Learned estimates of DFT results for real and hypothetical materials (not simulated directly).

Task: estimate the ML-r²SCAN+rVV10 result for the Pt(111)/Ta-terminated TaN(10−12) (tungsten carbide type) interface (remark: this method failed a lab check).
Answer: work of separation 5.3 J/m²